Machine-learning estimates, not calculations

{"formula": "beta-Si3N4", "case": "Ba-on-Si substitution in the first coordination shell of one Ge atom in place of a host Si atom", "xc": "surrogate HSE06", "binding energy in the neutral charge state [eV]": 0.34}
{"formula": "β-Ga2O3", "case": "tin substitutional on gallium paired with a vanadium interstitial defect", "xc": "surrogate HSE", "binding energy of the complex for (Sn_Ga-vanadium_i)[+] from Sn_Ga[+] + vanadium_i[0] (energy released on pairing) [eV]": 0.07}
{"formula": "wurtzite AlN", "sg": "P63mc", "case": "Cl-on-N substitution in the first coordination shell of one C atom in place of a host N atom", "xc": "surrogate HSE06", "remark": "shallow levels aren't counted", "transition level above valence band (+2/+1) [eV]": 0.68}
{"formula": "4H-SiC", "case": "S_C-S_C complex", "xc": "ML-estimated HSE06", "Fermi-level-dependent binding energy at the valence band's top [eV]": -1.84}
{"formula": "monoclinic HfO2", "case": "Y_Hf-Ni_i complex", "xc": "estimated HSE06", "binding energy at E_F = mid-gap [eV]": 0.44}
{"formula": "bixbyite In2O3", "case": "Cr atom at an interstitial site beside substitutional N on the O sublattice", "xc": "ML-predicted HSE06", "binding energy (positive if they attract) (N_O(+2) + Cr_i(+3) → N_O–Cr_i(+5)) [eV]": -1.17}
{"formula": "silicon", "case": "interstitial Si atom as a nearest neighbour of one Ag atom in place of a host Si atom", "xc": "ML-HSE06", "binding energy (positive if they attract) (Ag_Si(0) + Si_i(+1) → Ag_Si–Si_i(+1)) [eV]": 3.14}
{"formula": "HfZrO4", "sg": "Pc", "case": "La on Zr's site next to Sr on Zr's site, an ordered alloy", "xc": "ML-estimated HSE06", "charge-conserving binding energy for La_Zr(0) + Sr_Zr(0) → La_Zr–Sr_Zr(0) [eV]": 0.31}